La-doped Al at 650 K was studied in ML-r2SCAN, where its free energy of segregation to grain boundaries equals -1.80 eV.